Approximate values from a learned model for real and hypothetical materials

With ML-DFT (r2SCAN), we obtain for CeSc2Se4 [Cmcm, No. 63] a ΔH_f of -2.0 eV atom⁻¹. With ML-HSE06 + SOC, we obtain for an Al0.75Ga0.25As/In0.625Al0.125Ga0.25As0.5P0.5 heterostructure (substrate: AlAs(001)) (remark: this method failed a lab check) a band offset CBM(In0.625Al0.125Ga0.25As0.5P0.5) − CBM(Al0.75Ga0.25As) of -0.4 eV. With ML-DFT (r2SCAN), we obtain for Al with P in solid solution (850 K) a free energy change per solute atom on segregation from the bulk to grain boundaries of -0.6 eV. Calculations on F-43m InSb(110) on F-43m CdS(110) with ML-r2SCAN+rVV10 with HSE06 band edges yield a band offset VBM(InSb) − VBM(CdS) of 1.8 eV.